Estimates, from a fitted model

# ML-estimated enthalpy of formation ΔH_f [eV/atom]; ML-estimated Hill shear modulus [GPa]; ML-estimated volume per atom [Å³/atom]; ML-estimated Debye temperature [K]
KBa2PrPdO5 = -2.53 45.9 17.02 330
Sn2Sb = -0.07 22.9 28.4 194
Mn5B = -0.17 100 10.75 510
LiCu2Se2 = -0.56 18.6 17.93 234
InAlO3 = -2.68 100 10.66 605
SrMg(SiO3)2 = -3.33 67 11.64 592
Ce2Ni = -0.26 15.5 25.1 165
Cs2SnBr3Cl3 = -1.63 5.7 33.4 121